# Output of a DFT surrogate for real and hypothetical materials (not calculations)

crystal, symmetry, system, functional, remark, result
orthorhombic CuRb2O2, "Immm, orthorhombic", -, ML-r²SCAN+U, -, estimated bandgap energy 1.4 eV
Pt, Fm-3m, dilute Cu solute, ML-r2SCAN meta-GGA, -, solution energy relative to the elemental solute -0.4 eV
Mg2BeSe2S, Cmc21, -, ML-r2SCAN meta-GGA, without LO-TO splitting, ω_max(Γ) 488 1/cm
trigonal Nb2Ca4O9 (10-12), "P-3c1, trigonal", from the bulk band edges, ML-HSE06 hybrid DFT, -, ionisation energy 7.0 eV
a-SiO2/a-HfO2 heterostructure with a ternary oxide interlayer of 50 cation% Nd and 50 cation% W, -, -, ML-r2SCAN meta-GGA, a learned potential made the glass; this method failed a lab check; the HfO2 is largely crystalline, gate threshold voltage shift -0.35 V
TiSb electrode on ZrO2, -, -, ML-r2SCAN meta-GGA, a learned potential made the glass, unrelaxed work of separation 1.6 J m⁻²
tetragonal Ca3Sr2Te5, "P-4, tetragonal", "calcium vacancy hopping, ion charge: 2, path: the easiest", ML-r²SCAN+rVV10 on a learned potential's paths, -, diffusion energy barrier 1.4 eV
orthorhombic AlMn2Si, "Pmmm, orthorhombic", -, ML-r2SCAN meta-GGA, -, bare plasma frequency ωpl 3.5 eV
orthorhombic Sc2SrSiO3N2, "P2_12_12_1, orthorhombic", -, ML-r²SCANh, -, ε_inf 4.4
tetragonal Ti5Sr4BaO15, "P4/mmm, tetragonal", -, ML-r2SCAN meta-GGA, -, effective mass (holes) 2.0 m_e
"β-Al1.5In0.5O3/β-Al1.25Ga0.75O3 heterostructure, strained to β-AlIn0.25Ga0.75O3 (001)", -, -, an ML model of a dielectric-dependent hybrid+SOC, this method failed a lab check, CBM of the second layer relative to the first layer 0.3 eV
tetragonal Rh2SOF2, "P4/m, tetragonal", -, ML-r2SCAN meta-GGA, -, electron effective mass 1.3 m_e
monoclinic BiYSr3, "P2_1/m, monoclinic", -, ML-r2SCAN meta-GGA, -, bare plasma frequency ωpl 1.3 eV
orthorhombic InBa6Si3B6, "Pmma, orthorhombic", -, ML-r2SCAN meta-GGA, -, bare plasma frequency ωpl 2.2 eV
orthorhombic Mg2BO3F, "Pnma, orthorhombic", fluorine-site vacancy (VF), ML-DD-RSH-CAM, further charges may be stable, E(0/−) - E_VBM 7.1 eV
rhombohedral Sr3Li2O4 (10-17), "R-3m, rhombohedral", -, ML-r2SCAN meta-GGA, -, γ_surf 0.7 J m⁻²
tetragonal CuCo3Ac2Ge4, "P-4, tetragonal", -, ML-r2SCAN meta-GGA, -, E_f -0.4 eV/atom
Si0.6Nd0.4O1.8/GaN interface, -, -, ML-r²SCAN with hybrid band edges, a learned potential made the glass; this method failed a lab check; 4f levels left out, "conduction band offset (CBO, the insulator relative to the semiconductor) 3.0 eV"
tetragonal InCsH4, "I4_1/amd, tetragonal", hydrogen-site vacancy (VH), ML-DD-RSH-CAM, further charges may be stable, E(+/0) - E_VBM 4.4 eV
RaNb3Ag3Au3S9, Pc, -, ML-r2SCAN meta-GGA, -, ε∞ (r2SCAN) 10
cubic GaIn26As27, "F-43m, cubic", -, ML-r²SCAN+rVV10, -, E_f -0.4 eV/atom
monoclinic HgMg2Te3 (010), "Cc, monoclinic", -, ML-r2SCAN meta-GGA, -, γ_surf 0.3 J m⁻²
trigonal barium metatantalate (BaTa2O6), "P-31m, trigonal", -, ML-r2SCAN meta-GGA, -, static k value 16
"amorphous tantalum-silicon-tellurium-sulfur (12 at.% Ta, 6 at.% Si, 64 at.% Te and 18 at.% S)", -, -, ML-r2SCAN meta-GGA, a learned potential made the glass, static dielectric constant ε0 23